Predictions of a model fitted to DFT (not simulated directly):

We ran ML-r²SCAN on Ag8Al7Cl32Lu (P4mm) and found that its high-frequency relative permittivity is 2.81.
When ruthenium containing dissolved hydrogen at 650 kelvin is calculated with ML-r²SCAN, the grain boundary segregation free energy is -0.50 eV.
When As2CaSn (P-42c) is calculated with ML-r²SCAN, the estimated band gap E_g is 0.36 eV.
We ran ML-r²SCAN+rVV10 with HSE06 band edges on Ga(010)/1L h-BN (remark: this method failed a lab check) and found that its n-type Schottky barrier height is 3.26 eV.
When Te-O-N glass (N/(N+O) = 0.45) is calculated with ML-r²SCAN with HSE06's shift (remark: a learned potential made the glass; this method failed a lab check), the estimated band gap energy by the Tauc method is 2.48 eV.
We ran ML-r²SCAN on Sc10Ta3V2Fe6Ir9 (R3m) and found that its plasma frequency is 2.00 eV.
We ran ML-HSE06+D3 on IrTeI (R3m) (remark: without LO-TO splitting) and found that its highest-frequency Γ mode without LO–TO splitting is 199 cm-1.
When the (310) surface of Zr3Sn2C2 (Cmc21) is calculated with ML-r²SCAN, the surface energy σ is 1.35 J/m².
We ran ML-HSE on a (100)-oriented surface of F4FeZn (Cmmm) (from the bulk band edges) and found that its ionization potential (IP) is 6.66 eV.
When As5In3MgSi (C2221) is calculated with ML-r²SCAN, the K_0 is 60 GPa.
When the AlGaAs (6.25% Al)/Si heterojunction grown on Ge(110) is calculated with ML-HSE06+SOC (remark: this method failed a lab check), the valence-band offset (Al0.0625Ga0.9375As minus Si) is 0.04 eV.
We ran ML-r²SCAN on Cl6CuRe (R-3) and found that its plasma frequency is 1.11 eV.
We ran ML-HSE06+SOC on the InAlAs (81.25% In)/AlAs heterojunction grown on AlAs0.875Sb0.125(001) (remark: this method failed a lab check) and found that its valence-band offset (In0.8125Al0.1875As minus AlAs) is 0.63 eV.
We ran ML-r²SCAN+rVV10 on C3Cl3NbPb6S10Te6 (Pmmn) and found that its formation enthalpy is -0.45 eV per atom.
When Na4AlCr3O8 (R-3m) is calculated with ML-r²SCAN+U, the shear modulus is 97 GPa.
We ran ML-r²SCAN on a (21-30)-oriented surface of Ge4O7Te (P63mc) and found that its ionization potential (IP) is 6.43 eV.
We ran ML-r²SCAN on GaTi on amorphous HfO2 with 4.5 O/nm² between them (remark: a learned potential made the glass) and found that its unrelaxed work of separation is 3.36 J/m².
We ran ML-r²SCAN+rVV10 with HSE06 band edges on a R-3m Pt2Te3(0001) contact to P-4m2 CdZnTe2(100) [zincblende (110)] (remark: this method failed a lab check) and found that its n-type Schottky barrier height is 0.86 eV.
We ran ML-r²SCAN+rVV10 with HSE06 band edges on hydrogen in an interstitial position in CdSe2Zn (Cm) (at the chemical potential limit most favorable to the defect) (remark: further charges may be stable) and found that its defect formation enthalpy with the Fermi energy at midgap is 1.69 eV.
We ran ML-HSE06+SOC on the ZnCdSe (18.75% Zn)/In0.625Al0.375As0.75P0.25 heterojunction grown on InP(001) (remark: this method failed a lab check) and found that its valence-band offset (Zn0.1875Cd0.8125Se minus In0.625Al0.375As0.75P0.25) is -0.50 eV.
When the V3Sn/AlN(0001) interface is calculated with ML-r²SCAN with HSE06 band edges (remark: this method failed a lab check), the n-type Schottky barrier height is 2.17 eV.
We ran ML-r²SCAN+rVV10 with HSE06 band edges on S on Ge's site in In2GeS4 (Pnma) (remark: further charges may be stable) and found that its E(0/-) - E_VBM is 0.78 eV.
We ran ML-HSE on F3HMgS2Sn (Pnma) and found that its estimated band gap E_g is 2.93 eV.
When the Pa-3 RuSe2(100)/F-43m SiC(100) interface, fit 2 is calculated with ML-r²SCAN+rVV10 (remark: this method failed a lab check), the work of separation W_sep is 3.14 J/m².
We ran ML-RPBE on a (012)-oriented surface of CuTaTe2 (P21/m) and found that its RPBE adsorption energy of CO is -0.88 eV.
When LiGaS2 (I-42d) is calculated with ML-r²SCAN, the ε_elec from r2SCAN is 4.57.
We ran ML-r²SCAN+rVV10 with HSE06 band edges on Fm-3m Na2Se(110)/Pnma Ca2GeO4(010) and found that its valence-band offset (Na2Se minus Ca2GeO4) is 1.91 eV.
We ran ML-r²SCAN+rVV10 with HSE06 band edges on nitrogen substituting for tellurium in Al2Te4Zn (I-4) (at the chemical potential limit most favorable to the defect) (remark: further charges may be stable) and found that its defect formation enthalpy with the Fermi energy at midgap is 2.39 eV.
When Al4Ba5Y (C2/m) is calculated with ML-r²SCAN, the formation enthalpy is -0.19 eV per atom.
When a pair of Mg_Si and Si_Mg antisite defects in Mg4Sc15Si (P4/mmm) (charge: 0) is calculated with ML-r²SCAN, the antisite pair formation energy (nearby sites) is 0.09 eV.
When Ge2Te2Y5 (Cmce) is calculated with ML-r²SCAN+rVV10, the formation enthalpy is -1.23 eV per atom.
We ran ML-r²SCAN on As8O2S8V (I-4m2) (temperature: 300) and found that its average LTC at 300 K excluding isotope scattering, from r2SCAN Boltzmann transport calculations is 0.97 W/(m K).